Machine-learning estimates, not calculations

Within estimated r2SCAN+rVV10, MgF2 (110)/MgCO3 (10-14) is found to have a W_sep of 0.52 J m-2.
ScSi (001)/NbAu2 (10-10) was studied in estimated r2SCAN+rVV10, where its W_sep equals 3.43 J m-2.